Si–Hf–Na–B–O glass (14.5 at.% Si, 13.4 at.% Hf, 7.1 at.% Na, 2.2 at.% B and 62.8 at.% O) by ML-r²SCAN with HSE06's shift (remark: a learned potential made the glass; this method failed a lab check) => predicted optical band gap (Tauc) 6.06 eV